Machine-learning estimates, not calculations

1. polar orthorhombic HfO2 (Pca21), Sc_Hf-W_Hf pair: surrogate HSE06 (remark: shallow levels aren't counted) transition level above valence band (+2/+1) 0.42 eV
2. 4H-SiC, Y_Si substitution beside Mg on the Si site: ML-HSE06 (remark: shallow levels aren't counted) 0/-1 level, VBM-referenced 0.77 eV
3. theta-Al2O3 (C2/m), Fe_Al substitutional defect with the Cr interstitial as its nearest neighbour: surrogate HSE06 (remark: shallow levels aren't counted) thermodynamic charge transition level (+2/+1) from the valence band 1.94 eV
4. monoclinic ZrO2, nearest-neighbour pair of one Na atom in place of a host Zr atom and Mg substituting for Zr: ML-HSE06 (remark: shallow levels aren't counted) energy of the -1/-3 transition above the valence band top 1.64 eV
5. diamond cubic Si, B_Si-Ga_Si complex: estimated HSE06 (remark: shallow levels aren't counted) transition level above valence band (-1/-2) 0.44 eV
6. Hf0.5Zr0.5O2 in hafnia's polar orthorhombic form, with Hf and Zr in alternate (001) planes, In_Zr substitution next to an oxygen atom at an interstitial site: ML-HSE06 (remark: shallow levels aren't counted) -1/-3 level relative to the VBM 2.41 eV
7. wurtzite GaN (P63mc), Ge occupying one Ga site and an extra Li atom between lattice sites on neighbouring sites: estimated HSE06 (remark: shallow levels aren't counted) E(+2/0) − E_VBM 3.19 eV
8. C (Fd-3m), interstitial C and F at an interstitial site side by side: ML-predicted HSE06 (remark: shallow levels aren't counted) transition level for +1/0 relative to the VBM 0.2 eV